## Sc5V3Ge3Te11 in P4/mmm
ML-r2SCAN+rVV10 results
plasma energy: 1.81 eV

## Mg₃Sb₂ in C2/m, No. 12, (110) surface
ML-r2SCAN+rVV10 results
surface energy per unit area: 0.55 J/m²